Neural-network predictions for known or invented materials:

SrTi4B4 in I41/acd
functional: ML-r²SCAN
ρ·λ: 23.9 ×10⁻¹⁶ Ω m²

Sr$_{3}$Sb$_{4}$ in Fdd2, at 300 kelvin
functional: ML-r2SCAN+rVV10
κ$_{lat}$ (grain size 100 nm): 0.88 W/(m·K)

Si6SnBi2Te3 in C2/m
functional: ML-r2SCAN+rVV10
SOC-corrected cohesive energy: 3.46 eV per atom

amorphous tin indium aluminum oxide (In/(Sn+In+Al) = 0.18, Al/(Sn+In+Al) = 0.11)
functional: ML-r2SCAN+rVV10
remark: a learned potential made the glass
cation coordination number (mean): 5.75